Within ML-r2SCAN, Bi2ZrS (space group Cmcm) is found to have a Poisson's ratio ν of 0.318.
Within ML-r2SCAN, GeTa3(PO4)6 (space group R3) is found to have a Poisson's ratio ν of 0.240.
Within ML-r2SCAN, RhPd3Ge4 (space group Pm, monoclinic) is found to have a Poisson's ratio ν of 0.322.
Within ML-r2SCAN+rVV10, NbSbSe4 (space group C2/m, monoclinic) is found to have a Poisson's ratio ν of 0.237.
In4Sb2Mo2P3 (space group I-42d) was studied in ML-r2SCAN+rVV10, where its Poisson's ratio ν equals 0.301.
Ti4C2SnSe (space group P-6m2, hexagonal) was studied in ML-r2SCAN, where its Poisson's ratio ν equals 0.216.
Mg15W (space group P-6m2, hexagonal) was studied in ML-r2SCAN, where its Poisson's ratio ν equals 0.254.
Within ML-r2SCAN+rVV10, MgInGaS4 (space group I-4, tetragonal) is found to have a Poisson's ratio ν of 0.283.
Y5Bi4 (space group C2/m, monoclinic) was studied in ML-r2SCAN, where its Poisson's ratio ν equals 0.262.
Pt3Rh2 (space group R-3m, rhombohedral) was studied in ML-r2SCAN, where its Poisson's ratio ν equals 0.329.
LaYSc5TiPd2Rh2 (space group P-3m1, trigonal) was studied in ML-r2SCAN, where its Poisson's ratio ν equals 0.345.
Sr2Cu4SnTi3 (space group P-4m2, tetragonal) was studied in ML-r2SCAN, where its Poisson's ratio ν equals 0.299.
Within ML-r2SCAN, MnCa6 (space group Fm-3m, cubic) is found to have a Poisson's ratio ν of 0.278.
Within ML-r2SCAN, CrNPd2 (space group P4/mmm, tetragonal) is found to have a Poisson's ratio ν of 0.319.
Within ML-r2SCAN+U, KSe2TiF11 (space group C2/m, monoclinic) is found to have a Poisson's ratio ν of 0.294.
Zr23NbN12 (space group Pmm2, orthorhombic) was studied in ML-r2SCAN, where its Poisson's ratio ν equals 0.282.
Mn3ScAl4 (space group P4/mmm) was studied in ML-r2SCAN, where its Poisson's ratio ν equals 0.186.
Within ML-r2SCAN, La3Ni2Ru2P4 (space group P-3m1, trigonal) is found to have a Poisson's ratio ν of 0.305.
Within ML-r2SCAN, Ba3Ag2Cu (space group Cmmm, orthorhombic) is found to have a Poisson's ratio ν of 0.291.
Ga8Ta6O27F (space group P1) was studied in ML-r2SCAN, where its Poisson's ratio ν equals 0.312.
Si2H10GaN (space group C2/c) was studied in ML-r2SCAN+rVV10, where its Poisson's ratio ν equals 0.266.
MnCoGa6 (space group C222, orthorhombic) was studied in ML-r2SCAN, where its Poisson's ratio ν equals 0.251.
TiRhPdPt (space group Pmmm, orthorhombic) was studied in ML-r2SCAN, where its Poisson's ratio ν equals 0.292.
La3IrSi2 (space group Pnma, orthorhombic) was studied in ML-r2SCAN, where its Poisson's ratio ν equals 0.310.
Within ML-r2SCAN, LaScCoGe2 (space group I-4m2, tetragonal) is found to have a Poisson's ratio ν of 0.239.
Ca2MnO3 (space group Immm, orthorhombic) was studied in ML-r2SCAN, where its Poisson's ratio ν equals 0.256.
Within ML-r2SCAN, Y2Ir3PtZn4 (space group P-4m2) is found to have a Poisson's ratio ν of 0.404.
Mo3MnB3 (space group Cmcm, orthorhombic) was studied in ML-r2SCAN, where its Poisson's ratio ν equals 0.232.
Ag2Cu(CO3)2 (space group P21/c) was studied in ML-r2SCAN, where its Poisson's ratio ν equals 0.372.
YbScAl2 (space group Cmcm) was studied in ML-r2SCAN, where its Poisson's ratio ν equals 0.221.
Within ML-r2SCAN, Ba2SrAs2O8 (space group Cc, monoclinic) is found to have a Poisson's ratio ν of 0.304.
MgRuPtGa (space group F-43m, cubic) was studied in ML-r2SCAN, where its Poisson's ratio ν equals 0.279.